Neural-network predictions (not simulated directly)

ML-r2SCAN gives Ni2VYSe2O4 in Pnma, No. 62 a Poisson's ratio of 0.293.
ML-r2SCAN predicts that AlZn2Ir4Zr in P4/nmm, No. 129 has a Poisson's ratio of 0.305.
ML-r2SCAN+rVV10 predicts that YAl12Pd3Pt in P-6 has a Poisson's ratio of 0.305.
ML-r2SCAN predicts that VWTaTi in F-43m, No. 216 has a Poisson's ratio of 0.331.
ML-r2SCAN predicts that Pd27Ag18Zr10Tb2La3 in R-3, No. 148 has a Poisson's ratio of 0.363.
ML-r2SCAN gives Bi2O13I4 in Pc, No. 7 a Poisson's ratio of 0.239.
ML-r2SCAN predicts that Cu2BaSi3 in Cmcm, No. 63 has a Poisson's ratio of 0.249.
ML-r2SCAN predicts that Ni12Ga3Ca2Sr4As9 in P-4m2, No. 115 has a Poisson's ratio of 0.295.
ML-r2SCAN predicts that SbZn2Pd4 in I4/mmm, No. 139 has a Poisson's ratio of 0.393.
ML-r2SCAN gives As2SiO7 in Pa-3, No. 205 a Poisson's ratio of 0.270.
ML-r2SCAN gives Ta5ZnCa5 in P-6m2, No. 187 a Poisson's ratio of 0.295.
ML-r2SCAN gives Ra2CaB2O6 in C2/m, No. 12 a Poisson's ratio of 0.302.